La2NiGa10 (space group I4/mmm) / ML-DFT-r2SCAN / shear modulus of elasticity 41.5 GPa